# Values estimated by a neural network (not calculations)

We ran ML-r2SCAN+rVV10 on trigonal MgO2H2(0001) on top of hexagonal K3P(0001) and found that its shortest distance across is 2.3 Å. When tetragonal NbTe4(100) on top of hexagonal AuSn(10-11), coincidence cell 2 is calculated with ML-r2SCAN+rVV10, the shortest distance across is 2.7 Å. When γ-Mg2GeO4(110) on top of rhombohedral InF3(10-14) is calculated with ML-r2SCAN+rVV10, the shortest distance across is 1.8 Å. When P63/mmc Pt2B(0001) on P2/c YTaO4(001), fit 4 is calculated with ML-r2SCAN+rVV10, the shortest distance across is 2.1 Å. We ran ML-r2SCAN+rVV10 on Pnma YCuS2(100) on Fm-3m Pt(100) and found that its shortest distance across is 2.3 Å. We ran ML-r2SCAN+rVV10 on Pm-3m TiIr3(100) on Pnma NiGe(001) and found that its shortest distance across is 2.4 Å. We ran ML-r2SCAN+rVV10 on F-43m GaN(111)A on P4/nmm BaHI(001) and found that its shortest distance across is 2.6 Å. When orthorhombic SrGa2Te4(010) on top of trigonal Ni2In3(0001) is calculated with ML-r2SCAN+rVV10, the shortest distance across is 2.8 Å. We ran ML-r2SCAN+rVV10 on hexagonal Pr(0001) on top of cubic NbO(100) and found that its shortest distance across is 2.5 Å. We ran ML-r2SCAN+rVV10 on B1 LiF(100) on top of tetragonal Hf3Si2(100) and found that its shortest distance across is 2.2 Å. We ran ML-r2SCAN+rVV10 on tetragonal WB(001) on top of hexagonal Sb(0001) and found that its shortest distance across is 2.5 Å. We ran ML-r2SCAN+rVV10 on cubic CoSi2(111) on top of tetragonal ZnP2(001) and found that its shortest distance across is 2.3 Å. When body-centered cubic V(100) on top of face-centered cubic Al(111) is calculated with ML-r2SCAN+rVV10, the shortest distance across is 2.6 Å. We ran ML-r2SCAN+rVV10 on tetragonal ZnGa2Se4(100) on top of α-Li2O(111) and found that its shortest distance across is 2.7 Å. When face-centered cubic Pt(110) on top of trigonal HfSe2(0001) is calculated with ML-r2SCAN+rVV10, the shortest distance across is 2.4 Å. When tetragonal LaOF(001) on top of cubic Ta3Al2C(100) is calculated with ML-r2SCAN+rVV10, the shortest distance across is 1.9 Å. We ran ML-r2SCAN+rVV10 on F-43m AlAs(110) on P21/c TaON(100) and found that its shortest distance across is 1.8 Å. When monoclinic AsS2(100) on top of orthorhombic Sb2S3(100) is calculated with ML-r2SCAN+rVV10, the shortest distance across is 3.1 Å. We ran ML-r2SCAN+rVV10 on Fm-3m Ag(111) on Fm-3m Mg2Sn(110) and found that its shortest distance across is 2.7 Å. We ran ML-r2SCAN+rVV10 on P63/mmc MoTe2(0001) on F-43m TiNiSn(110), fit 2 and found that its shortest distance across is 2.6 Å. When tetragonal ZrSiSe(001) on top of face-centered cubic Au(111) is calculated with ML-r2SCAN+rVV10, the shortest distance across is 2.7 Å. We ran ML-r2SCAN+rVV10 on tetragonal FePt(001) on top of zircon-type ZrSiO4(110) and found that its shortest distance across is 2.0 Å. We ran ML-r2SCAN+rVV10 on cubic SrMg(100) on top of Mn5Si3-type Ti5Si3(10-10) and found that its shortest distance across is 2.7 Å. We ran ML-r2SCAN+rVV10 on tetragonal PbTiO3(210) on top of cubic TiN(100) and found that its shortest distance across is 1.9 Å.